Task: estimate the ML-r2SCAN+rVV10 result for Bi(0001) on Mg2SiO4(100) (remark: this method failed a lab check).
Answer: work of interfacial separation per unit area 0.39 J/m²